Approximate values from a learned model for materials that may not exist:

[ML-r²SCAN+rVV10] V9P27H32N4O6 in C2/c: effective mass (holes) = 10.1 m₀
[ML-DFT (r2SCAN)] LuCu2ScO2S2 in P4mm: effective mass (holes) = 1.13 m₀
[ML-r²SCAN+rVV10] ZrMnSi2S8 in C2/m: effective mass (holes) = 1.09 m₀
[ML-DFT (r2SCAN)] ordered Cs2K0.5Rb0.5LaH6 in C2/m: effective mass (holes) = 1.61 m₀
[ML-DFT (r2SCAN)] AgScSnS3 in Cmcm: effective mass (holes) = 0.71 m₀
[ML-DFT (r2SCAN)] Ge9O3N10 in P-3: effective mass (holes) = 3.6 m₀
[ML-r²SCAN+rVV10, without spin-orbit coupling, averaged at 300 K, over all directions] hexahydroborite (Ca[B(OH)4]2·2H2O): avg. mh* = 11.0 m₀
[ML-r²SCAN+rVV10] Li2PbTeO6 in R-3: effective mass (holes) = 2.99 m₀
[ML-r²SCAN+rVV10] C12H8Br2N2O2Ru in Pc: effective mass (holes) = 9.9 m₀
[ML-r²SCAN+rVV10] LiP2F7 in Pnma: effective mass (holes) = 5.1 m₀
[ML-r²SCAN+U+rVV10] RbPbMnCl5 in C2/c: effective mass (holes) = 2.10 m₀
[ML-r²SCAN+rVV10] C17H22O5S in P1: effective mass (holes) = 12.8 m₀
[ML-r²SCAN+rVV10] TlUH2Cl8 in P-1: effective mass (holes) = 10.2 m₀
[ML-r²SCAN+U+rVV10] RbKCoBr4 in P2_1/m: effective mass (holes) = 4.4 m₀
[ML-r²SCAN+rVV10] Ca4Sb2Se in I4/mmm: effective mass (holes) = 0.51 m₀
[ML-r²SCAN+rVV10] Rb2SiSSe2 in C2/m: effective mass (holes) = 2.61 m₀